Estimates, from a fitted model

Columns: ML-estimated lattice constant [Å]; ML-estimated highest phonon frequency [cm⁻¹]
EuFS (No. 129) is 3.994 340
BBa3Pb (No. 221) is 6.47 280
MnSiTe4Tl2 (No. 121) is 8.53 350
ZnSn(BO3)2 (R-3) is 4.808 1200
Cr2GaC0.9N0.1 (No. 194) is 2.988 710
Na2K6PtO6 (P-3) is 8.59 570
BaFeGa (I4/mmm) is 4.547 250
Al0.592Si2.416Ti3.9936V0.9984 (No. 193) is 7.03 460
Ru0.86Rh0.14 (No. 194) is 3.051 260
Li2O6SeSi (No. 146) is 5.385 920
Re0.9Os0.1 (No. 194) is 3.965 170
Rb5S12Sn5 (No. 81) is 9.07 380
Cd5Sn (No. 155) is 6.42 130
BiK3Li2Mo4O16 (No. 122) is 10.08 970
IrNdOP (No. 129) is 4.024 550
Ba2Nd0.93Mn0.07MoO6 (No. 87) is 6.64 770
MgRuO3 (R-3) is 5.299 650
CeTi0.75Ga0.25 (No. 221) is 5.419 200
Eu5Sn3 (No. 193) is 9.02 150
Be4Ga2Te8Zn (No. 216) is 7.41 500
GaPd3Sb (No. 194) is 4.506 230
NiRuSn4 (No. 140) is 6.58 230
K2BaZn(VO4)2 (P-3m1) is 5.632 920
Re0.29Os0.71 (No. 194) is 2.904 200